Estimates from a network trained on simulations for possibly hypothetical materials (not first-principles results):

crystal & method & areal energy density of the interface [J m⁻²] \\
\hline
β-Ga$_2$O$_3$(100) with a Rh overlayer & ML-r2SCAN & 2.51 \\
GaP(110) with a LaPd$_5$ overlayer & ML-r2SCAN & -0.06 \\
ZnO(10$\bar{1}$0) with a Sc$_2$Pt overlayer & ML-r2SCAN & -4.67 \\
Pt2Ga3 on InAlAs2(110) & ML-r2SCAN & 0.70 \\
Mo3Ge on GaN(0001) & ML-r2SCAN & 1.82 \\
GaSb(001) with an ErZn$_{12}$ overlayer & ML-r2SCAN & 0.67 \\
ScB2 on Ge(001) & ML-r2SCAN & 1.23 \\
VAu2 on InAs(110) & ML-r2SCAN & 0.66 \\